# Approximate values from a learned model for materials that may not exist (not calculations)

ML-r2SCAN with HSE06 band edges gives a MgAu/4H-SiC(000-1) Schottky junction (remark: this method failed a lab check) an electron barrier of 1.99 eV.
ML-r²SCAN gives orthorhombic HfPd8Al2 (space group Immm, no. 71) a formation energy of -0.71 eV per atom.
ML-r²SCAN gives RaPd(SeO3)2 (space group C2/c) (remark: without LO-TO splitting) a highest zone-center phonon frequency of 834 cm⁻¹.
ML-r²SCAN gives monoclinic Ca2NiWO6 (space group C2/m, no. 12) a hole mass of 2.91 m_e.
ML-r2SCAN+rVV10 with HSE06 band edges gives Sr(111) on SrF2(111) (fluorite structure) an electron barrier of 1.27 eV.
ML-DD-RSH-CAM predicts that the point defect Zn_Mg in trigonal Mg2TeSe (space group P3m1, no. 156) (remark: further charges may be stable) has a transition level above valence band (0/-1) of 3.31 eV.
ML-r²SCAN predicts that tetragonal Ti3W4B8 (space group P42mc, no. 105) has a plasma frequency of 3.53 eV.
an ML model of a dielectric-dependent hybrid + SOC predicts that BiSc0.25Al0.75O3/PbTiO3 grown on LaAl0.5Ga0.5O3(001) (remark: this method failed a lab check) has an electron barrier from the first layer into the second of -0.49 eV.
ML-r²SCAN gives orthorhombic Ca2Zr2ZnNiIr2 (space group Pmm2, no. 25) a plasma frequency of 3.29 eV.
ML-r²SCAN predicts that tetragonal aluminium niobate (space group P-421m, no. 113) (remark: without LO-TO splitting) has a highest zone-center phonon frequency of 863 cm⁻¹.
ML-HSE predicts that monoclinic GdAuS2 (space group P21/c, no. 14) has an electronic permittivity of 7.96.
ML-r2SCAN+rVV10 with HSE06 band edges predicts that the point defect V_Ag in cubic Ag3TaTe4 (space group P-43m, no. 215) (remark: further charges may be stable) has a transition level above valence band (0/-1) of 0.11 eV.
ML-HSE06 + SOC predicts that GaAs/Ge0.03125Si0.96875 grown on Si0.75Ge0.25(110) (remark: this method failed a lab check) has a hole barrier from the first layer into the second of 0.41 eV.
ML-HSE06 on a learned potential's paths gives P vacancy diffusion in monoclinic iridium diphosphide (space group C2/c, no. 15) (path: the easiest) a migration barrier of 1.59 eV.
ML-r2SCAN+rVV10 with HSE06 band edges gives Fm-3m Na2S(111) on I4/mmm Ca4Sb2O(001) a valence offset (film less substrate) of -2.42 eV.
ML-r²SCAN predicts that tetragonal Hf6MnZnCrCuSn3 (space group P4/mmm, no. 123) has a shear modulus of 52 GPa.
ML-r²SCAN predicts that tetragonal Na2MgTiS4 (space group I-42m, no. 121) has a shear modulus of 11.5 GPa.
ML-r²SCAN gives tetragonal RbCuMnS2 (space group I-4m2, no. 119) a hole mass of 1.72 m_e.
ML-HSE gives the point defect Bi_O in tetragonal Sr3Ti2O7 (space group I4/mmm, no. 139) (remark: further charges may be stable) a transition level above valence band (+1/0) of 2.63 eV.
ML-r2SCAN with HSE06's shift predicts that non-crystalline In2O3–SiO2–WO3–MgO (50.4 mol% In2O3, 22.6 mol% SiO2, 18 mol% WO3, 9 mol% MgO) (remark: a learned potential made the glass; this method failed a lab check) has a predicted Tauc gap of 3.38 eV.
ML-r2SCAN+rVV10 on a learned potential's paths gives interstitial Se (Se_i) diffusion in cubic magnesium selenide (space group F-43m, no. 216) (path: the easiest) a migration barrier of 0.40 eV.
ML-r2SCAN+U gives monoclinic KMn2(TeO4)2(OH)·H2O (space group Cm, no. 8) a mean electron effective mass of 2.9 electron masses.
ML-r2SCAN+rVV10 gives non-crystalline Al2O3–B2O3–SiO2–Na2O (45.1 mol% Al2O3, 27.4 mol% B2O3, 23 mol% SiO2, 4.4 mol% Na2O) (remark: a learned potential made the glass) a Young's modulus of 84 GPa.
ML-r2SCAN, without spin-orbit coupling, over all directions predicts that hexagonal CuAuFe2O4 (space group P-6m2, no. 187) has a mean electron effective mass of 2.66 electron masses.
ML-HSE gives the (211) surface of Li2BeS2 (space group Ibam) (from the bulk band edges) an ionization potential of 6.09 eV.
ML-r²SCAN gives the (011) surface of Ge3SbO8 (space group Immm) a surface energy of 0.48 J/m².
ML-r²SCAN gives orthorhombic Nb9Cu4Si8Ge4Pd8 (space group Pmmm, no. 47) a plasma frequency of 2.34 eV.
ML-RPBE predicts that the cubic Be3ZnSe4(210) surface (space group P-43m, no. 215) has an adsorption energy of H by RPBE of 1.31 eV.
an ML model of a dielectric-dependent hybrid + SOC gives Sr0.5Ca0.5Zr0.25Ti0.75O3/SrSnO3 on SrSnO3(001) (remark: this method failed a lab check) a hole barrier from the first layer into the second of 0.74 eV.
ML-r²SCAN gives amorphous SiO2/HfO2 with an oxide layer of 75% Y and 25% V (remark: a learned potential made the glass; this method failed a lab check; the HfO2 is largely crystalline) a threshold shift of -0.314 V.
ML-r²SCAN predicts that orthorhombic LaPt2Ge4 (space group Cmmm, no. 65) has a predicted band gap of 0.00 eV.
ML-r²SCAN predicts that the tetragonal Ca2CdP2(111) surface (space group I-42d, no. 122) has a surface energy of 0.80 J/m².